| Formula | Space group | System | Functional | Remark | Result |
|---|---|---|---|---|---|
| glassy Nb2O5-HfO2 (36.1 mol% Nb2O5, balance HfO2) | - | - | ML-r2SCAN+rVV10 | a learned potential made the glass | mass density 6.43 g/cm³ |
| PuOsB4 | P21 | - | ML-r²SCAN | - | plasma energy 1.02 eV |
| stack of two ZnPSe3 monolayers | - | - | ML-r2SCAN+rVV10 | this method failed a lab check | energy per unit area required to separate the layers 0.260 J/m2 |
| Bi | C2/m | dilute V solute | ML-r2SCAN+rVV10 | - | solution energy E_sol (elemental solute reference) 1.26 eV |
| I4/mmm La2O2Te(101) contacted by P63/mmc Hf(0001) | - | - | ML-r2SCAN+rVV10 with HSE06 band edges | this method failed a lab check | n-type SBH 0.70 eV |
| glassy Y2O3-SiO2 (38.7 mol% SiO2, balance Y2O3) | - | - | ML-r2SCAN+rVV10 | a learned potential made the glass | mass density 4.64 g/cm³ |
| PdIn on CdSe(0001) | - | - | ML-r²SCAN | - | interfacial energy σ 0.63 J/m2 |
| GdTaO4 | C2/c | - | ML-r²SCAN | - | α_V/3 at 300 K 8.8 ×10⁻⁶ K⁻¹ |
| P6/mmm ThNi2(10-11) on top of Fm-3m PbSe(111) | - | - | ML-r2SCAN+rVV10 | this method failed a lab check | work per unit area to separate the interface into two free surfaces 1.69 J/m2 |
| CrPdO4 | P-1 | - | ML-r2SCAN+U | - | B_0 104 GPa |
| AlCdInSeS3 | P-1 | - | ML-HSE | - | electronic contribution to the dielectric constant 4.97 |
| Cs2Ag(10-12) slab | P-3m1 | - | ML-r²SCAN | - | surface energy 0.07 J/m2 |